Values estimated by a neural network for materials that may not exist (not calculations).

* C₄H₆N₆O₃ [P1̄]: ML-r2SCAN+rVV10 elastic constant (C12) 13 GPa
* Ni₉Zn₃LaCa₇ [R3̄m]: ML-r2SCAN elastic constant (C12) 44 GPa
* Pu3U3CdHgS [P-6]: ML-r2SCAN elastic constant (C12) 45 GPa
* AuPt₆Cu₃Nb₂ [Cmmm]: ML-r2SCAN elastic constant (C12) 186 GPa
* Ga₃In₄Ba [P4/mmm]: ML-r2SCAN elastic constant (C12) 38 GPa
* SnMnBr₄ [P1̄]: ML-r2SCAN+U elastic constant (C12) 12 GPa
* Mn₄SrH₃S₃O₁₈ [C2/c]: ML-r2SCAN+rVV10 elastic constant (C12) 52 GPa
* Sc₂BaS₃ [P3̄m1]: ML-r2SCAN elastic constant (C12) 44 GPa